Estimated by a model fitted to DFT

Within estimated HSE06, Na on the Hf sublattice with the V_O defect as its nearest neighbour in Hf0.5Zr0.5O2 in hafnia's polar orthorhombic form, with Hf and Zr in alternate (001) planes (remark: shallow levels aren't counted) is found to have a ε(+1/-1) referenced to the valence band edge of 1.21 eV. Within ML-HSE06, S on O's site next to Sc on Ga's site in β-Ga2O3 (remark: shallow levels aren't counted) is found to have a transition level above valence band (+4/+2) of 1.23 eV. A complex of Hf on the Ca sublattice and one Cr atom in an interstitial position at nearest-neighbour separation in CaF2 (Fm-3m) was studied in ML-HSE06 (remark: shallow levels aren't counted), where its +1/0 level, VBM-referenced equals 7.93 eV. Within estimated HSE06, In substituting for Y adjacent to one Sc atom in place of a host Y atom in cubic Y2O3 (remark: shallow levels aren't counted) is found to have an energy of the +1/0 transition above the valence band top of 0.64 eV. A nearest-neighbor pair of substitutional Si on the Ge sublattice and substitutional C on the Ge sublattice in rutile GeO2 was studied in ML-HSE06 (remark: shallow levels aren't counted), where its thermodynamic charge transition level (+1/0) from the valence band equals 0.38 eV. Ag on Hf's site next to Y on Hf's site in baddeleyite-type HfO2 was studied in ML-HSE06 (remark: shallow levels aren't counted), where its -1/-2 ionization level above the VBM equals 1.25 eV. Within ML-HSE06, Cl on S's site next to Zn on Mo's site in molybdenite (MoS2) (P63/mmc) (remark: shallow levels aren't counted) is found to have a thermodynamic -1/-2 level above the valence band of 0.93 eV. Within ML-predicted HSE06, one C atom in place of a host O atom and the Sn-on-Al substitution on neighbouring sites in α-Al2O3 (remark: shallow levels aren't counted) is found to have an energy of the 0/-1 transition above the valence band top of 4.45 eV.